Estimates for ideal, clean interfaces

Crystal	Functional	Remark	Ideal work of separation (W_sep) [J/m²]
tetragonal Ta₂Si(112) covered by CsCl-type HoHg(110)	estimated r2SCAN+rVV10	-	3
hexagonal WN(101̄2) covered by fcc Al(100)	estimated r2SCAN+rVV10	-	3.9
cubic NaBr(100) covered by rhombohedral KLaTe₂(101̄4)	estimated r2SCAN+rVV10	-	0.3
monoclinic ScTaO₄(110) covered by γ-Sr₂GeSe₄(010)	estimated r2SCAN+rVV10	-	0.8
cubic BAs(110) covered by tetragonal MnIr(101)	estimated r2SCAN+rVV10	this method failed a lab check: work of separation	2.6
L12 NbIr₃(110) covered by trigonal Ni₂In₃(011̄1)	estimated r2SCAN+rVV10	-	3.6
rhombohedral BaGeF₆(101̄0) covered by orthorhombic CaCl₂(010)	estimated r2SCAN+rVV10	-	0.3
cubic Rb₂PtCl₆(111) covered by AlB2-type YSi₂(112̄0)	estimated r2SCAN+rVV10	this method failed a lab check: work of separation	0.6
antifluorite Rh₂P(110) covered by tetragonal Ta₃B₂(110)	estimated r2SCAN+rVV10	-	4.4
monoclinic Nb₆C₅(110) covered by hexagonal Zr₅Al₃C(0001)	estimated r2SCAN+rVV10	-	4.4
hcp Lu(101̄0) covered by tetragonal CuAu(001)	estimated r2SCAN+rVV10	-	3.9
trigonal Co₂AlSi₂(0001) covered by cubic MgPd(111)	estimated r2SCAN+rVV10	-	3